# Output of a DFT surrogate for possibly hypothetical materials (not simulated directly)

## K2Ni(SeO3)2 (space group C2/m)
ML-r2SCAN+U results
E(lowest non-FM order) − E(FM): -1 meV per magnetic atom

## tetragonal Y$_{2}$Ti$_{3}$Al$_{3}$V$_{13}$Ga$_{5}$ (space group P-4m2, tetragonal)
ML-r²SCAN results
ε″ (interband, 0.5 eV): 58

## NiCu3Ga4Al4 (space group P-43m)
ML-r²SCAN results
unscreened free-electron (Drude) plasma energy: 7.69 eV

## orthorhombic CaRh$_{2}$Ga$_{3}$ (space group Cmcm, orthorhombic)
ML-r²SCAN results
N(E$_{F}$): 0.389 per eV per atom

## IrGd4S2 (space group C2/m)
ML-r2SCAN+rVV10 results
bulk modulus of elasticity: 74 GPa

## orthorhombic Sc$_{11}$MnGa$_{3}$Cu$_{12}$ (space group Cmmm, orthorhombic)
ML-r²SCAN results
reflectivity at 450 nm: 39.5 %

## Li₂Ca₂US₆ (space group #12)
ML-r2SCAN+rVV10 results
valence-band separation E$_{v1}$ − E$_{v2}$: 0.209 eV

## tetragonal Fe$_{2}$Co$_{3}$Pd$_{5}$ (space group P4/mmm, tetragonal)
ML-r²SCAN results
DOS(E$_{F}$): 0.64 per eV per atom

## cubic ScNiSb(110) covered by orthorhombic Nb$_{2}$B$_{3}$(010)
ML-r2SCAN+rVV10 results
shortest interfacial contact distance: 2.38 angstrom

## tetragonal BaScAsO (space group P4/nmm, tetragonal)
ML-r²SCAN results
r2SCAN E$_{g}$ w/o SOC: 1.14 eV

## orthorhombic Ce$_{2}$P$_{3}$Pd (space group Pmm2, orthorhombic)
ML-r2SCAN+rVV10 results
magnetization: 0.034 T

## TaCrSi4 (space group C2/m)
ML-r²SCAN results
DOS(E$_{F}$): 0.299 per eV per atom

## monoclinic La$_{3}$SnTe$_{2}$ (space group C2/c, monoclinic), neutral missing tellurium atom
ML-r2SCAN+rVV10 results
M$_{tot}$(with vacancy) − M$_{tot}$(pristine): 0.002 μB

## monoclinic ordered K$_{0.5}$Rb$_{1.5}$LiCoC$_{6}$N$_{6}$ (space group P2$_{1}$/c, monoclinic)
ML-r²SCAN results
energy separation to the next conduction band: 0.00 eV

## rhombohedral ZrCu$_{2}$Pd$_{9}$ (space group R-3m, rhombohedral)
ML-r²SCAN results
ε″ (interband, 1 eV): 45.2

## hexagonal Ba$_{2}$PtSnS$_{6}$ (space group P-6, hexagonal)
ML-r2SCAN shifted to the HSE06 gap results
refractive index at 589 nm for light polarized along c: 3.10